These calculated values have been blurred a little, so none is exact

| crystal | symmetry | case | method | remark | result |
|---|---|---|---|---|---|
| monoclinic hafnium(IV) oxide | - | (Ba_Hf + Ba_Hf) complex | approximate hybrid DFT (HSE06) | a lower state of Ba_Hf–Ba_Hf(+1) may be missing | (0/+1) donor level above the valence band 0.39 eV |
| Si2N2O | Cmc21 | C on N's site next to N on O's site | approximate hybrid DFT (HSE06) | - | (+1/+2) double donor level above the valence band 0.36 eV |
| rock salt magnesium monoxide | - | (N_O + Na_Mg) complex | approximate hybrid DFT (HSE06) | - | (-2/-1) double acceptor level above the valence band 3.14 eV |
| HfZrO4 | Pc | Ta on Hf's site next to interstitial O, an ordered alloy | approximate hybrid DFT (HSE06) | the host may rearrange around Ta_Hf–O_i(-3); the host may rearrange around Ta_Hf–O_i(-4); some electrons of Ta_Hf–O_i(-4) may be the host's own | (-4/-3) transition level above the valence band 5.47 eV |
| diamond cubic elemental silicon | - | (C_i + H_i) complex | approximate hybrid DFT (HSE06) | - | (-1/0) acceptor level above the valence band 1.17 eV |
| monoclinic zirconium(IV) oxide | P2_1/c, #14 | (Ga_Zr + Ge_Zr) complex | approximate hybrid DFT (HSE06) | - | (-3/-1) transition level above the valence band 3.71 eV |
| HfSiO4 | I41/amd | N on O's site next to Si on Hf's site | approximate hybrid DFT (HSE06) | - | (+1/+3) transition level above the valence band 2.01 eV |
| C | Fd-3m | As on C's site next to As on C's site | approximate hybrid DFT (HSE06) | As_C–As_C(0) has rearranged away from the named sites; the host may rearrange around As_C–As_C(0); As_C–As_C(0) may not be converged; As_C–As_C(-1) has rearranged away from the named sites; the host may rearrange around As_C–As_C(-1); As_C–As_C(-1) may not be converged | (-1/0) acceptor level above the valence band 4.66 eV |